Surrogate-model predictions for materials that may not exist (not simulated directly)

formula, theory, remark, density [g/cm³]
amorphous In₀.₄Ga₀.₂₅Zn₀.₁₈Si₀.₁₇O₁.₄₉₅, ML-r²SCAN+rVV10, a learned potential made the glass, 5.47
amorphous Zr₀.₇₄Al₀.₂₆O₁.₈₇, ML-r²SCAN+rVV10, a learned potential made the glass, 5.03